Surrogate-model predictions

## disilicon dinitride oxide (Si2N2O) (Cmc2_1, No. 36), nearest-neighbor C_N–Zn_Si pair
estimated hybrid DFT (HSE06) results
remark: shallow levels aren't counted
trap level E_t − E_v (2−/−): 2.8 eV

## zinc-blende GeSi, nearest-neighbor Sn_Ge–Zn_Ge pair, ordered alloy
estimated hybrid DFT (HSE06) results
remark: shallow levels aren't counted
trap level E_t − E_v (2−/−): 0.15 eV

## baddeleyite (zirconium(IV) oxide), nearest-neighbor Si_Zr–Te_O pair
ML-estimated hybrid DFT (HSE06) results
remark: shallow levels aren't counted
trap level E_t − E_v (2−/0): 5.01 eV

## sapphire (aluminum(III) oxide), nearest-neighbor Si_Al–Mn_i pair
estimated hybrid DFT (HSE06) results
remark: shallow levels aren't counted
trap level E_t − E_v (+/2+): 4.89 eV

## C (Fd-3m), Pt on C's site next to Sc on C's site
estimated hybrid DFT (HSE06) results
remark: shallow levels aren't counted
trap level E_t − E_v (0/+): 1.84 eV

## 4H-SiC (P63mc), B on C's site next to Sc on C's site
ML-predicted hybrid DFT (HSE06) results
remark: shallow levels aren't counted
trap level E_t − E_v (2−/−): 2.49 eV

## MgO (Fm-3m), B on Mg's site next to Hf on Mg's site
ML-predicted hybrid DFT (HSE06) results
remark: shallow levels aren't counted
trap level E_t − E_v (−/0): 5.87 eV

## diamond cubic elemental silicon, nearest-neighbor F_Si–N_i pair
surrogate hybrid DFT (HSE06) results
remark: shallow levels aren't counted
trap level E_t − E_v (0/+): 0.74 eV

## ferroelectric orthorhombic hafnium(IV) oxide, nearest-neighbor P_Hf–Ti_Hf pair
surrogate hybrid DFT (HSE06) results
remark: shallow levels aren't counted
trap level E_t − E_v (4−/2−): 5.2 eV

## zinc-blende cadmium(II) telluride, nearest-neighbor As_Te–I_Te pair
estimated hybrid DFT (HSE06) results
remark: shallow levels aren't counted
trap level E_t − E_v (0/2+): 0 eV

## bixbyite In2O3 (Ia-3), Ca on In's site next to Y on In's site
ML-predicted hybrid DFT (HSE06) results
remark: shallow levels aren't counted
trap level E_t − E_v (−/0): 0.7 eV

## β-gallium sesquioxide, nearest-neighbor As_Ga–C_i pair
ML-hybrid DFT (HSE06) results
remark: shallow levels aren't counted
trap level E_t − E_v (2+/3+): 1.87 eV

## c-boron nitride, complex formed by boron-site silicon and the vanadium interstitial
estimated hybrid DFT (HSE06) results
remark: shallow levels aren't counted
trap level E_t − E_v (0/+): 3.93 eV

## hexagonal lanthanum sesquioxide (P-3m1, No. 164), nearest-neighbor As_O–Be_i pair
ML-estimated hybrid DFT (HSE06) results
remark: shallow levels aren't counted
trap level E_t − E_v (−/+): 4.2 eV

## hafnium zirconate (HfZrO4) (Pc, No. 7), nearest-neighbor Ca_Hf–Y_Hf pair, ordered alloy
estimated hybrid DFT (HSE06) results
remark: shallow levels aren't counted
trap level E_t − E_v (−/0): 0.91 eV

## wurtzite BeO (P63mc), Ge on Be's site next to interstitial Na
ML-estimated hybrid DFT (HSE06) results
remark: shallow levels aren't counted
trap level E_t − E_v (3−/2−): 9.1 eV

## 2H-MoS2 (P63/mmc), Ba on Mo's site next to Se on S's site
ML-hybrid DFT (HSE06) results
remark: shallow levels aren't counted
trap level E_t − E_v (2−/−): 0.82 eV

## quartz (silicon(IV) oxide) (P3_221, No. 154), nearest-neighbor Hf_Si–Si_O pair
surrogate hybrid DFT (HSE06) results
remark: shallow levels aren't counted
trap level E_t − E_v (2−/−): 5.57 eV

## wurtzite gallium mononitride, nearest-neighbor F_N–O_i pair
ML-predicted hybrid DFT (HSE06) results
remark: shallow levels aren't counted
trap level E_t − E_v (0/2+): 0.79 eV

## diamond-cubic germanium, nearest-neighbor Al_Ge–Cr_i pair
ML-predicted hybrid DFT (HSE06) results
remark: shallow levels aren't counted
trap level E_t − E_v (0/+): 0.41 eV

## ceria (ceric oxide), nearest-neighbor Be_Ce–H_i pair
ML-hybrid DFT (HSE06) results
remark: shallow levels aren't counted
trap level E_t − E_v (2−/−): 3.45 eV

## cubic yttrium sesquioxide (Ia-3, No. 206), nearest-neighbor Mg_Y–Zr_Y pair
ML-estimated hybrid DFT (HSE06) results
remark: shallow levels aren't counted
trap level E_t − E_v (0/+): 0.73 eV

## zircon-type hafnium(IV) silicate, nearest-neighbor As_Si–S_O pair
ML-hybrid DFT (HSE06) results
remark: shallow levels aren't counted
trap level E_t − E_v (3+/5+): 0.48 eV

## alpha-quartz germanium(IV) oxide (P3_121, No. 152), nearest-neighbor N_O–Mn_i pair
estimated hybrid DFT (HSE06) results
remark: shallow levels aren't counted
trap level E_t − E_v (0/+): 3.77 eV